Machine-learning estimates, not calculations

compound; method; remark; interface separation energy [J/m²]
oP₁₀-CrB₄(101) on cubic LaZn(110); estimated r2SCAN+rVV10; -; 2.8
Pm-3m LaPb3(111) on I4/mcm KN3(100); estimated r2SCAN+rVV10; this method failed a lab check: work of separation; 0.58
TiSi₂(010) [Cmcm] on orthorhombic CaCl₂(010); estimated r2SCAN+rVV10; this method failed a lab check: work of separation; 0.6
P63/mmc Nb2GaC(0001) on Fm-3m Co(100); estimated r2SCAN+rVV10; -; 4.74